Machine-learned estimates follow: all values approximate what the named method would give, and none is a calculation or measurement. Some random noise has been added.

Turning to a defect pair in C with one P atom in place of a host C atom next to Se at a site normally held by C, the ML-estimated HSE06 neutral-state binding energy amounts to 0.48 eV.
Checked the ML-estimated HSE06 pair stabilization energy (energy saved by combining two neutral defects into a neutral complex) for the nearest-neighbour pair of one Mn atom in place of a host Ge atom and a single Zr atom replacing Ge in SiGe, ordered as zinc blende (the real alloy is random) and got about 0.9 eV.
Question: For silicon containing W at an interstitial site attached to a cluster of four Ge substituted next to a vacancy, what is the neutral-interstitial binding energy in ML-estimated HSE06? Answer: 2.9 eV.
This section concerns the Y5Sn3 (relaxed from COD 1527516)/Si(001) interface with Zr at an interstitial site (remark: an idealized interface), whose segregation energy (final minus initial energy as the dopant leaves the semiconductor interior for the best interface site) in ML-estimated r2SCAN is -1.6 eV.
Based on ML-estimated r2SCAN, the segregation energy for the La/Si(110) interface with the W_i defect (remark: an idealized interface) is estimated at -2.5 eV.
Entry for MgO(001) (rock salt structure) coated with CoAl(110), with 1.3e15 atoms/cm² of Mn at the boundary (remark: this method failed a lab check: a work of adhesion's change between two substrates): ML-estimated r2SCAN+rVV10 relaxed interfacial work of separation = about 1.9 J/m².
ML-estimated HSE06 predicts the pair dissociation energy (energy needed to split the neutral pair into isolated neutral defects) for the Bi_O substitutional defect adjacent to one Cr atom in an interstitial position in BeO (P63mc) to be 4.9 eV.
Checked the ML-estimated HSE06 pair binding strength (energy by which the neutral pair lies below its separate neutral constituents) for H occupying one Ge site immediately neighbouring an interstitial Ag atom in Ge and got 2.3 eV.
ML-estimated HSE06 | Na at an interstitial site and a single Mn interstitial in adjacent positions in the polar orthorhombic HfO2 lattice | binding energy (energy released when two neutral defects form a neutral pair) | 1.2 eV
The ML-estimated r2SCAN prediction for the separation energy per unit area (after relaxation, impurity kept on the side that minimizes the energy) of TiO2-ended SrTiO3(001) (cubic perovskite structure) coated with In(101), with 4.0 atoms/nm² of N at the boundary (remark: not checked against measurements) is 0.9 J/m2.
For Be on the Si sublattice at the buried interface of Ru-covered Si(110) (remark: an idealized interface), the solute segregation energy (energy with the dopant at its preferred interface site less that with it in the semiconductor) at the ML-estimated r2SCAN level of theory is -2.7 eV.
For a single Ru interstitial and the Ca_Si substitutional defect in adjacent positions in the silicon lattice, we find the ML-estimated HSE06 pair binding energy (energy of the isolated neutral defects minus that of the neutral pair) to be about 2.91 eV.
